Machine-learning estimates, not calculations

diamond-cubic Ge, aluminum atom occupying a germanium site paired with beryllium replacing a germanium atom | ML-HSE06 | equilibrium binding energy at the valence band's top -0.23 eV
2H-WS2 (P63/mmc), nearest-neighbour configuration of interstitial H and Na substituting for W | ML-estimated HSE06 | binding energy for Na_W(-2) + H_i(+1) → Na_W–H_i(-1) 1.87 eV
zinc-blende BAs, Mn on the B sublattice with a vacant B site as its nearest neighbour | surrogate HSE06 | binding energy for Mn_B(0) + v_B(-3) → Mn_B–v_B(-3) 0.62 eV
Hf0.5Zr0.5O2 in hafnia's polar orthorhombic form, with Hf and Zr in alternate (001) planes, Li on Zr's site next to Mn on Hf's site | ML-HSE06 (remark: shallow levels aren't counted) | -1/-3 level, VBM-referenced 1.78 eV
hexagonal La2O3 (P-3m1), C_O substitutional defect with a single C atom replacing La as its nearest neighbour | surrogate HSE06 (remark: shallow levels aren't counted) | +3/+1 level relative to the VBM 3.17 eV
wurtzite ZnO, B_Zn substitution paired with gallium at a zinc site | ML-predicted HSE06 | binding energy with the Fermi level at the valence band's top -0.47 eV
SiO2, Ga interstitial [+3], α-quartz | estimated r2SCAN | migration barrier 0.2 eV
cubic Sc2O3 (Ia-3), single Sc vacancy with one Cd atom in place of a host Sc atom as its nearest neighbour | ML-predicted HSE06 | association energy for Cd_Sc(-1) + v_Sc(-1) → Cd_Sc–v_Sc(-2) 0.28 eV
β-Ga2O3, 1NN complex of substitutional As on the O site with the Br-on-O substitution | ML-HSE06 (remark: shallow levels aren't counted) | thermodynamic +4/+2 level above the valence band 1.4 eV
ZnSe, interstitial Pd atom in charge state +2, zinc-blende | estimated r2SCAN | long-range migration barrier 0.63 eV
monoclinic ZrO2, Si-on-Zr substitution in the first coordination shell of one Se atom in place of a host O atom | ML-estimated HSE06 (remark: shallow levels aren't counted) | location of ε(0/-2) above the valence band edge 5.05 eV
ZnTe, P_i in the +1 charge state, zinc-blende | ML-HSE06 | migration enthalpy 0.61 eV
zinc-blende GaAs, Ga vacancy next to a Mn atom at an interstitial site | ML-predicted HSE06 (remark: shallow levels aren't counted) | +1/0 level relative to the VBM 0.13 eV
beta-Si3N4 (P63/m), Be_Si-I_N complex | surrogate HSE06 | binding energy, neutral complex from neutral partners 8.86 eV
rutile SnO2, 1NN complex of In occupying one Sn site with the Fe_i defect | ML-HSE06 (remark: shallow levels aren't counted) | energy of the +1/0 transition below the conduction band bottom 0.48 eV
polar orthorhombic HfO2, 1NN complex of a single P atom replacing O with W substituting for Hf | ML-estimated HSE06 | binding energy for all-neutral constituents 2.26 eV
GaP (F-43m), Ru interstitial in the +1 charge state, zinc-blende | ML-HSE06 | long-range migration barrier 0.9 eV
α-Al2O3, Be in place of one Al atom paired with F replacing an O atom | ML-HSE06 | binding energy (positive if they attract) (Fermi level at the conduction band's bottom) 0.14 eV
molybdenite (MoS2) (P63/mmc), Ta_Mo substitutional defect directly beside the Zn_Mo substitutional defect | ML-predicted HSE06 | binding energy (positive if they attract) (Fermi level at the conduction band's bottom) -1.2 eV
InGaZnO4 (P2/m), Be_Zn substitutional defect adjacent to a single Y atom replacing Ga, an ordered alloy | ML-HSE06 | binding energy (positive if they attract) (between neutral defects) 0.24 eV
3C-SiC, Ta_Si + V_Si complex, q = +2 | surrogate r2SCAN | kinetic barrier to long-range diffusion 5.69 eV
zinc-blende SiGe (F-43m), Zr on Si's site next to interstitial O, an ordered alloy | estimated HSE06 | energy released by the reaction Zr_Si(0) + O_i(0) → Zr_Si–O_i(0) 0.41 eV
bixbyite In2O3 (Ia-3), extra Mn atom between lattice sites immediately neighbouring the Mo_In substitutional defect | ML-predicted HSE06 | binding energy associated with Mo_In(+3) + Mn_i(+3) → Mo_In–Mn_i(+6) -2.82 eV
In0.5Ga0.5As, with In and Ga in alternate (001) planes (the real alloy is mostly random), 1NN complex of a single Y atom replacing In with the In_i defect | estimated HSE06 | complex binding energy with E_F at the valence band's top 0.34 eV
2H-WSe2, Re_W substitution next to a Zn atom occupying a W site | ML-HSE06 | binding energy with the Fermi level at mid-gap 0.95 eV
zinc-blende ZnS (F-43m), nearest-neighbor pair of a N atom at an interstitial site and Ag replacing a Zn atom | ML-HSE06 (remark: shallow levels aren't counted) | ε(+1/0) referenced to the valence band edge 0.6 eV
GeO2 (P3121), Co atom at an interstitial site in charge state +1, α-quartz | surrogate r2SCAN | hopping barrier for long-range diffusion 0.29 eV
diamond, F at an interstitial site and the Ti-on-C substitution on neighbouring sites | ML-predicted HSE06 | fixed-charge binding energy (q = 0) 2.61 eV
litharge-type SnO, O vacancy directly beside C at an interstitial site | ML-predicted HSE06 | charge-neutral pair binding energy 1.43 eV
HfSiO4 (I41/amd), N_O bound to a nearest-neighbour O vacancy carrying total charge +3, zircon-type | estimated r2SCAN | energy barrier for diffusion (excluding formation) 2.16 eV
wurtzite GaN (P63mc), nearest-neighbour pair of an empty N lattice site and the V_N defect | surrogate HSE06 (remark: shallow levels aren't counted) | +1/0 transition level relative to the CBM (downward) 0.72 eV
hexagonal BN, Ga on the B sublattice as a nearest neighbour of the N monovacancy | estimated HSE06 | defect-pair binding energy for Ga_B(0) + v_N(-1) → Ga_B–v_N(-1) 3.88 eV